Estimates for ideal, clean interfaces

We ran estimated r2SCAN+rVV10 on C2/m Ni3Sn4 (001) on a R-3m LaCuO2 (11-20) substrate (remark: this method failed a lab check: work of separation) and found that its ideal work of separation (W_sep) is 0.89 J m-2.
When Fm-3m LaS (100) on a P6_3/mmc MnTe (10-10) substrate is calculated with estimated r2SCAN+rVV10 (remark: this method failed a lab check: work of separation), the ideal work of separation (W_sep) is 0.8 J m-2.
We ran estimated r2SCAN+rVV10 on P-3m1 HfSe2 (0001) on a R-3c NaNO3 (0001) substrate and found that its ideal work of separation (W_sep) is 0.18 J m-2.
When P6_3/mmc Ru (10-10) on a P6/mmm ZrB2 (11-20) substrate is calculated with estimated r2SCAN+rVV10, the ideal work of separation (W_sep) is 4.82 J m-2.
We ran estimated r2SCAN+rVV10 on P6_3/mmc Cr2AlC (10-10) on an I4/mcm Hf2Ge (101) substrate and found that its ideal work of separation (W_sep) is 2.57 J m-2.
When Fm-3m CoSi2 (111) on a Fd-3m LaRu2 (100) substrate is calculated with estimated r2SCAN+rVV10, the ideal work of separation (W_sep) is 3.75 J m-2.
We ran estimated r2SCAN+rVV10 on P2_13 CoSi (110) on a R-3m RbSmSe2 (0001) substrate (remark: this method failed a lab check: work of separation) and found that its ideal work of separation (W_sep) is 0.37 J m-2.
We ran estimated r2SCAN+rVV10 on I4/mmm VNi3 (001) on a P4/nmm WO3 (001) substrate (remark: this method failed a lab check: work of separation) and found that its ideal work of separation (W_sep) is 1.65 J m-2.
We ran estimated r2SCAN+rVV10 on P6/mmm YGa2 (11-20) on a Pnma PtSi (101) substrate and found that its ideal work of separation (W_sep) is 2.73 J m-2.
When P4/mmm TiAl (101) on a P-62m TaN (10-10) substrate is calculated with estimated r2SCAN+rVV10, the ideal work of separation (W_sep) is 4.04 J m-2.
We ran estimated r2SCAN+rVV10 on P4/mmm MnIr (110) on a Fm-3m CaO (100) substrate (remark: this method failed a lab check: work of separation) and found that its ideal work of separation (W_sep) is 1.32 J m-2.
We ran estimated r2SCAN+rVV10 on the Zr (0001)/ZnF2 (110) interface (remark: this method failed a lab check: a work of adhesion's change between two substrates) and found that its separation work is 1.8 J m-2.
When P4/mmm FePt (101) on an I4/mcm Hf2Ge (112) substrate is calculated with estimated r2SCAN+rVV10, the ideal work of separation (W_sep) is 3.59 J m-2.
When the Au (111)/MoO3 (100) interface is calculated with estimated r2SCAN+rVV10 (remark: this method failed a lab check: a work of adhesion's change between two substrates), the separation work is 0.45 J m-2.
We ran estimated r2SCAN+rVV10 on P-62m Pd2Si (10-10) on a Cmcm Hf3AlN (021) substrate and found that its ideal work of separation (W_sep) is 3.99 J m-2.
When the Pd (111)/V2C (110) interface is calculated with estimated r2SCAN+rVV10 (remark: this method has passed no lab check, and failed one on pairs that react), the separation work is 4.48 J m-2.
When Pbam Y4C5 (010) on a Cc Cu2GeS3 (010) substrate is calculated with estimated r2SCAN+rVV10 (remark: this method failed a lab check: work of separation), the ideal work of separation (W_sep) is 2.07 J m-2.
When I4/mcm Cr5B3 (001) on a Fm-3m CaO (100) substrate is calculated with estimated r2SCAN+rVV10 (remark: this method failed a lab check: work of separation), the ideal work of separation (W_sep) is 1.36 J m-2.
When Pm-3m YZn(111) on I4/mmm Sr4P2O(110) is calculated with estimated r2SCAN+rVV10 (remark: this method failed a lab check: work of separation), the ideal work of separation (W_sep) is 1.32 J m-2.
We ran estimated r2SCAN+rVV10 on Pna21 BeSiN2(010) on Pnma Ca2Si(100) and found that its ideal work of separation (W_sep) is 1.75 J m-2.
When Pm-3m YPd3 (110) on a Pnnm OsSb2 (010) substrate is calculated with estimated r2SCAN+rVV10 (remark: this method failed a lab check: work of separation), the ideal work of separation (W_sep) is 2.51 J m-2.
When the Pb (001)/diamond-type C (111) interface is calculated with estimated r2SCAN+rVV10 (remark: this method failed its lab check), the separation work is 0.52 J m-2.
We ran estimated r2SCAN+rVV10 on P6_3/mcm Y5Ge3 (0001) on a Fddd TiGe2 (001) substrate and found that its ideal work of separation (W_sep) is 2.47 J m-2.
When P-3m1 SnSe2 (0001) on a R-3m RbErO2 (10-14) substrate is calculated with estimated r2SCAN+rVV10, the ideal work of separation (W_sep) is 0.44 J m-2.
We ran estimated r2SCAN+rVV10 on Fm-3m Rb2Te (111) on a P6_3/mmc Zr2N2S (0001) substrate and found that its ideal work of separation (W_sep) is 0.41 J m-2.
We ran estimated r2SCAN+rVV10 on Fm-3m Co2FeAl (110) on a Cmce CoGe2 (110) substrate and found that its ideal work of separation (W_sep) is 3.4 J m-2.
We ran estimated r2SCAN+rVV10 on P6_3/mmc TiSe (10-10) on a P2_1/c Pt5Se4 (001) substrate and found that its ideal work of separation (W_sep) is 0.85 J m-2.
When P63/mmc Ru(0001) on F-43m BeTe(111)A is calculated with estimated r2SCAN+rVV10 (remark: this method failed a lab check: work of separation), the ideal work of separation (W_sep) is 2.23 J m-2.
We ran estimated r2SCAN+rVV10 on Fm-3m Pt (100) on a Fd-3m ZrW2 (111) substrate and found that its ideal work of separation (W_sep) is 6.67 J m-2.
When P-31c Ti3O (10-11) on a Pm-3m HoTl (110) substrate is calculated with estimated r2SCAN+rVV10, the ideal work of separation (W_sep) is 2.89 J m-2.
When P42/mnm Bi2MgO6(110) on Fm-3m CaO(100) is calculated with estimated r2SCAN+rVV10, the ideal work of separation (W_sep) is 1.58 J m-2.
We ran estimated r2SCAN+rVV10 on Pm-3m TmIn3 (110) on a Fm-3m Pt (110) substrate and found that its ideal work of separation (W_sep) is 4.26 J m-2.